Estimated by a model fitted to DFT

crystal  symmetry  case  functional  result
SiC  F-43m  Ni migration by the interstitial mechanism, 3C, charge +1  ML-estimated r²SCAN  migration barrier 1.91 eV
monoclinic HfO2  -  N–Mn complex (N_{O}–Mn_{i})  surrogate HSE  binding energy Eb (positive if bound) for N_{O}^2+ + Mn_{i}^4+ ⇌ (N_{O}-Mn_{i})^6+ -0.8 eV